Learned estimates of DFT results for known or invented materials.

Formula & Space group & Case & Functional & Result \\
\hline
CaSO$_4$ & No. 63 & - & ML-r2SCAN+U+rVV10 & ρ 2.92 g/cm^3 \\
SrMnF$_4$ & No. 5 & - & ML-r2SCAN shifted to the HSE06 gap & optical absorption edge at 10 μm⁻¹ (direct transitions only) 8.19 eV \\
SrCaHfSiO$_6$ & No. 216 & - & ML-r²SCAN & estimated smallest direct gap including spin–orbit coupling (SOC) 4.82 eV \\
CdNiCr4S8 & F-43m & - & ML-HSE06 & estimated smallest direct band-gap energy E$_g$,dir 1.64 eV \\
Nd$_2$O$_2$Se & No. 164 & - & ML-r²SCAN & elastic constant C$_{11}$ 179 GPa \\
Li$_2$SiGeS$_4$ & No. 7 & 300 K & ML-r²SCAN & frequency at which the normalised accumulated lattice thermal conductivity reaches 50% 42.9 cm⁻¹ \\
NbVZn$_2$CrPt$_2$ & No. 65 & - & ML-r²SCAN & lateral contraction ratio ν 0.315 \\
Ba$_2$MoO$_4$ & No. 160 & - & ML-r2SCAN+U & saturation magnetisation μ_0M_s 0.003 T \\